Q: What does ML-r²SCAN give for a (10-10)-oriented surface of hexagonal Ni6Si2B in P-62m?
A: The WF is 5.0 eV.

Task: estimate the ML-r2SCAN+U result for FeScF6 in R-3 (remark: without LO-TO splitting).
Answer: highest optical phonon frequency at Γ 621 cm-1

Q: What does ML-r²SCAN give for tetragonal Mn3RuIr4 in P4/mmm?
A: The K0 is 246 GPa.

Q: What does ML-r²SCAN give for ZrMnGa2 in P4/mmm?
A: The estimated energy gap is 0.0 eV.

Q: What does ML-r2SCAN+rVV10 give for a-Zr27.4Al6.9Si1.8O54.3N9.6 (remark: a learned potential made the glass)?
A: The density ρ is 5.0 g/cc.

Task: estimate the ML-r²SCAN result for orthorhombic Mn5Fe5Ge6 in Amm2.
Answer: estimated energy gap 0.0 eV

Task: estimate the ML-r²SCAN result for Er and As on each other's sites in tetragonal ErAs3S4 in I-42m (charge: 0).
Answer: formation energy of a pair of neighbouring anti-site defects 1.4 eV

Q: What does ML-HSE06 give for amorphous Ta34Mg24Si23Al19 oxide (remark: a learned potential made the glass)?
A: The estimated bandgap with tail states is 5.1 eV.